Predictions of a model fitted to DFT (not calculations):

Q: What does ML-HSE give for ZnSi2S2O6F6 [R-3, #148]?
A: The clamped-ion dielectric permittivity ε(∞) is 2.2.

Task: estimate the ML-HSE06 with spin–orbit coupling result for the mercury telluride/Al0.5625Ga0.4375Sb heterojunction, strained to GaSb (001) (remark: this method failed a lab check).
Answer: VBM of HgTe relative to Al0.5625Ga0.4375Sb 0.2 eV

Task: estimate the ML-r2SCAN+rVV10 with HSE06 band edges result for MgCu2(111) [Fd-3m]/scandium vanadate (100) [I41/amd] (remark: this method failed a lab check).
Answer: electron injection barrier 0.3 eV

Q: What does ML-r²SCAN give for Li2BeGeP2 [P-1]?
A: The ε∞ (r2SCAN) is 10.

Task: estimate the ML-RPBE result for the intermetallic V3GaAl (10-1) surface [C2/m, #12].
Answer: H adsorption energy (RPBE) -0.7 eV

Task: estimate the ML-r²SCAN result for Pd in dilute solid solution in platinum (Pt) [Fm-3m, #225].
Answer: enthalpy of solution from the pure element -0.2 eV

Q: What does ML-r²SCAN give for the lanthanum beryllium scandium sulfide La3BeScS7 [P63, #173]?
A: The clamped-ion dielectric permittivity ε(∞) is 6.4.

Q: What does ML-r²SCAN give for Li3La3As4 [I-43d]?
A: The estimated energy gap is 1.0 eV.

Q: What does ML-r2SCAN+rVV10 give for bilayer Mn2AgSe4 (remark: this method failed a lab check)?
A: The work of separation is 0.46 J/m^2.

Q: What does ML-HSE give for an As-on-Cu antisite defect in NaCu5As2S8 [Pm, #6] (remark: further charges may be stable)?
A: The transition level ε(+1/0) measured from the VBM is 0.5 eV.

Q: What does ML-r2SCAN+rVV10 give for a cobalt aluminide (110)/FeB-type hafnium monosilicide (210) stack (remark: this method failed a lab check)?
A: The work of separation is 3.3 J/m^2.

Q: What does ML-r2SCAN+rVV10 give for the aluminum oxide Al5O8 [P-3m1, #164]?
A: The formation enthalpy is -3.1 eV per atom.

Q: What does ML-HSE give for the platinum gold chromium oxide PtAu2CrO6 [P2/m, #10]?
A: The estimated energy gap is 0.1 eV.

Task: estimate the ML-r²SCAN result for Al21.3Si18.9O39.4N20.3 glass (remark: a learned potential made the glass).
Answer: ε(0) 8

Task: estimate the ML-r²SCAN result for AlGaAs2(110) contacted by Pt3Sn.
Answer: interface energy per unit area 0.1 J/m^2

Task: estimate the ML-r2SCAN with HSE06 band edges result for a Re substitutional on Gd in gadolinium pyrosilicate (Gd2Si2O7) [Fd-3m, #227] (remark: further charges may be stable).
Answer: acceptor ionization energy (0/-1) 4.5 eV